We used a machine-learned model to estimate what the named method would give for every value below; these are not calculations or measurements. Some random noise has been added.

Note that the ML-estimated HSE06 neutral-state binding energy for O at a site normally held by P as a nearest neighbour of one N atom in an interstitial position in zinc-blende InP is 1.3 eV.
Based on ML-estimated HSE06, the defect-pair binding energy for β-Si3N4 in which an empty N lattice site has captured Ta at an interstitial site (remark: all defects neutral) is estimated at about 3.5 eV.
Evaluating the complex binding energy (sum of the two neutral formation energies minus that of the neutral pair) for an extra S atom between lattice sites with the Zr interstitial as its nearest neighbour in hafnon, HfSiO4 with ML-estimated HSE06 gives about 5.5 eV.
For the pairwise binding energy for an interstitial Pd atom adjacent to H substituting for O in polar orthorhombic HfO2 (remark: all defects neutral), the ML-estimated HSE06 value is about 4.2 eV.
The binding energy (energy released when two neutral defects form a neutral pair) for Pt on the Sc sublattice paired with the P_O substitutional defect at nearest-neighbour distance in Sc2O3 (Ia-3), according to ML-estimated HSE06, is about 0.3 eV.
For a complex of substitutional Si on the O site and the Ta interstitial at nearest-neighbour separation in rhombohedral LaAlO3, the neutral-pair binding energy expected from ML-estimated HSE06 is 5.6 eV.
ML-estimated HSE06 predicts the defect-pair binding energy (all species neutral, positive for attraction) for Cl substituting for O directly beside the Fe_i defect in Cu2O to be 0.9 eV.
Method: ML-estimated HSE06; property: pair binding strength (energy by which the neutral pair lies below its separate neutral constituents); structure: the Pd-on-Mo substitution with the Re-on-Mo substitution as its nearest neighbour in monolayer MoS2; value: 0.9 eV.
The entry for the nearest-neighbour configuration of interstitial Ti and a single Cr interstitial in AlAs records the ML-estimated HSE06 binding energy (energy released when two neutral defects form a neutral pair) as about 1.25 eV.
Modelling the nearest-neighbour configuration of Sn at a site normally held by Mo and Ba occupying one Mo site in monolayer MoSe2 with ML-estimated HSE06, one finds that the neutral-state binding energy is 1.6 eV.
The neutral complex binding energy for a complex of interstitial vanadium and Sc at an interstitial site at nearest-neighbour separation in zinc-blende GaP, according to ML-estimated HSE06, is about 1.4 eV.
Checked the ML-estimated HSE06 defect-pair binding energy for an interstitial Cu atom adjacent to the Ge_Si substitutional defect in 3C-SiC (remark: all defects neutral) and got 0.52 eV.
Checked the ML-estimated HSE06 pair binding energy (energy of the isolated neutral defects minus that of the neutral pair) for a pair of adjacent defects in tetragonal SrTiO3 comprising an extra Li atom between lattice sites and the Fe-on-Ti substitution and got about 3.72 eV.
Modelling a single B interstitial immediately neighbouring an extra Li atom between lattice sites in monoclinic ZrO2 with ML-estimated HSE06, one finds that the complex binding energy (sum of the two neutral formation energies minus that of the neutral pair) is 0.3 eV.
The ML-estimated HSE06 number for the pair binding strength (energy by which the neutral pair lies below its separate neutral constituents) of Zr on the W sublattice as a nearest neighbour of a single Ta interstitial in bulk 2H-WS2 is 1.7 eV.
The ML-estimated HSE06 result for the neutral-pair binding energy of zinc-blende GaP with a single Nb interstitial sitting right next to substitutional O on the P site is about 1.7 eV.
Using ML-estimated HSE06, we find that the pair binding strength (energy by which the neutral pair lies below its separate neutral constituents) for interstitial Mn next to substitutional Ta on the Hf site in HfZrO4 (Pc) is about 1.0 eV.
